Machine-learning estimates, not calculations

When Sc occupying one Hf site in the first coordination shell of Ag at a site normally held by Hf in m-HfO2 is calculated with surrogate HSE06 (remark: shallow levels aren't counted), the distance of the 0/-1 level below the conduction band is 4.83 eV.